Surrogate-model predictions

According to ML-predicted r2SCAN, diffusing Au interstitials in charge state +2 in monoclinic HfO2 has a migration barrier of 3.17 eV.

According to surrogate HSE06, the Cr_i defect immediately neighbouring the Ta_Si substitutional defect in 3C-SiC (remark: shallow levels aren't counted) has a transition level above valence band (+2/+1) of 1.37 eV.

At the ML-predicted HSE06 level, a vacant Al site and substitutional P on the O site side by side in alpha-Al2O3 (remark: shallow levels aren't counted) shows a -1/-2 ionization level above the VBM of 3.49 eV.